Surrogate-model predictions

## film of cubic CeO$_2$(110) on cubic AlSb(110)
ML-r2SCAN+rVV10 results
work of interfacial separation: 0.85 J/m²

## film of α-Al(111) on α-Ti$_3$SiC$_2$(0001)
ML-r2SCAN+rVV10 results
work of interfacial separation: 3.74 J/m²

## film of tetragonal InBi(001) on rhombohedral Pt$_2$Te$_3$(0001)
ML-r2SCAN+rVV10 results
work of interfacial separation: 0.36 J/m²

## La(111) bonded to Nb$_2$O$_5$(111) (B-type pentoxide structure)
ML-r2SCAN+rVV10 results
remark: this method failed a lab check: a work of adhesion's change between two substrates
work of separation (WoS): 2.57 J/m²

## film of L21 Co$_2$MnGe(111) on antifluorite Na$_2$O(111)
ML-r2SCAN+rVV10 results
remark: this method failed a lab check: work of separation
work of interfacial separation: 1.9 J/m²

## film of MAX-phase Zr$_2$InN(10$\bar{1}$0) on zircon-type CaCrO$_4$(110)
ML-r2SCAN+rVV10 results
remark: this method failed a lab check: work of separation
work of interfacial separation: 1.66 J/m²

## film of orthorhombic Ni$_3$B(010) on α-B$_6$O(10$\bar{1}$1)
ML-r2SCAN+rVV10 results
remark: this method failed a lab check: work of separation
work of interfacial separation: 4.1 J/m²

## film of cubic La(100) on hexagonal Sr(0001)
ML-r2SCAN+rVV10 results
work of interfacial separation: 1.12 J/m²